Machine-learning estimates for materials that may not exist:

Formula & Symmetry & System & Method & Remark & Result \\
\hline
monoclinic Ge$_4$TeSe$_3$ & #6 & - & ML-r²SCAN+rVV10 & - & directionally averaged lattice thermal conductivity κ$_l$ at 300 K for a monoisotopic composition (Peierls–Boltzmann equation, r2SCAN) 2.32 W m-1 K-1 \\
zinc orthostannate (100) [spinel (110)] with a ruthenium ditelluride (100) overlayer, coincidence cell 3 & - & - & ML-r²SCAN+rVV10 with HSE06 band edges & - & valence band offset (RuTe$_2$ relative to Zn$_2$SnO$_4$) 1.39 eV \\
trigonal MgSc$_2$HfTe$_6$ & #162 & - & ML-HSE06 & - & high-frequency dielectric constant ε$_∞$ 10.0 \\
gallium antimonide (110)/tantalum nitride interface & - & - & ML-r2SCAN & - & interfacial energy per unit area (γ$_{int}$) -0.19 J/m^2 \\
amorphous La86Hf14 oxide & - & - & ML-r²SCAN+rVV10 & a learned potential made the glass & energy of formation ΔE$_f$ -3.70 eV per atom \\
LaHfScPN5 & Fmmm & (101) surface & ML-r2SCAN & - & valence band maximum below the vacuum level 4.55 eV \\
amorphous CuTeSe (atomic ratio Cu:Te:Se = 7:73:20) & - & - & ML-r²SCAN with HSE06's shift & a learned potential made the glass; this method failed a lab check & estimated Tauc optical gap 0.56 eV \\
rhombohedral KCd$_4$P$_3$ & #166 & - & ML-r2SCAN & - & static dielectric constant κ 27.2 \\